# Approximate values from a learned model for materials that may not exist (not calculations)

We ran ML-r2SCAN on a learned potential's paths on nickel vacancy migration in NiPtGa₆ [C2/m, #12] (path: the easiest) and found that its migration barrier is 1.96 eV.